# Properties predicted by machine learning for real and hypothetical materials

Crystal  Space group  System  Theory  Remark  Result
BiHf4AsP2  P3m1, No. 156  -  ML-DFT-r2SCAN  -  E_form -1.11 eV atom⁻¹
Ga6NdLaCa2S14  P-1, No. 2  Va_S center  ML-r2SCAN with HSE06 band edges  further charges may be stable; 4f levels left out  E(1−/0) - E_VBM 2.75 eV
In0.25Ga0.75As0.25P0.75/In0.0625Al0.9375As0.625P0.375 on AlAs(001)  -  -  ML-HSE06+SOC  this method failed a lab check  barrier height for holes going from In0.25Ga0.75As0.25P0.75 to In0.0625Al0.9375As0.625P0.375 0.36 eV
WTiO5  C2/c, No. 15  -  ML-DFT-r2SCAN  -  hole effective mass 2.26 m_0
Pb3SrO4  C2/c, No. 15  -  ML-DFT-r2SCAN  -  isotropic average of the lattice thermal conductivity tensor at room temperature without isotopic disorder (phonon Boltzmann equation, r2SCAN meta-GGA) 2.12 W/(m K)
GaPd3Nb2  P63/mmc, No. 194  (10-10) surface plane  ML-DFT-r2SCAN  -  vacuum work function 4.46 eV
LiNH2  I-4, No. 82  -  ML-DFT-r2SCAN  -  hole effective mass 3.4 m_0
Cs3SbF8  P63mc, No. 186  (0001) surface plane, from the bulk band edges  ML-DFT-HSE06  -  ionization potential (IP) 7.60 eV
Ca3GeO  Imma  O vacancy  ML-DD-RSH-CAM  further charges may be stable  E(0/1+) - E_VBM 0.17 eV
SrPd2(111) on silver(111)  -  -  ML-r2SCAN+rVV10  this method failed a lab check  W_sep 1.87 J m-2
Fe8GaNb3Yb3  P-1, No. 2  (010) surface plane  ML-DFT-r2SCAN  -  surface energy per unit area 1.69 J m-2
ZrMo2(111)/MgAl2Se4(0001) Schottky contact  -  -  ML-r2SCAN+rVV10 with HSE06 band edges  this method failed a lab check  Schottky barrier height for electrons 0.25 eV
LiMn12AlV10  P1  -  ML-DFT-r2SCAN  -  intraband plasma frequency 2.64 eV
Hf3Ru on amorphous SiO2  -  -  ML-DFT-r2SCAN  a learned potential made the glass  work per unit area to separate the interface without relaxation 2.89 J m-2
MoNdCa2O6  C2/m, No. 12  -  ML-r2SCAN+U  -  hole effective mass 7.1 m_0
Sn3InAu2  Ibam, No. 72  (101) surface plane  ML-DFT-r2SCAN  -  adsorption energy of NH3 calculated with the r²SCAN functional -0.62 eV